Crystal; Space group; System; Method; Ionization energy [eV]
RbLiSnAs2; C2/m; (100) surface; ML-r2SCAN+rVV10; 2.5
La6MnW2O13Cl5; P-1; (111) surface; ML-r2SCAN+rVV10; 3.8